Estimates for ideal, clean interfaces

1. Al2O3(0001) [R-3c] covered by Li2CeP2(0001) [P-3m1]: ML-predicted r2SCAN+rVV10 ideal work of separation (W_sep) 1.46 J m⁻²
2. Fd-3m LaMg2(111) on Cmcm YSi(001): ML-predicted r2SCAN+rVV10 ideal work of separation (W_sep) 1.73 J m⁻²